Surrogate-model predictions

Within surrogate DFT-r2SCAN, I migration by the interstitial mechanism in ZrO2 (space group P42/nmc) (tetragonal, charge +1) is found to have a migration barrier of 1.29 eV.
Within ML-DFT-HSE06, the V_Hf–La_Hf pair in HfO2 (space group Pca21, #29) is found to have an E_b (La_Hf′ + V_Hf^{×} -> (La_Hf–V_Hf)′, isolated defects minus complex) of 0.91 eV.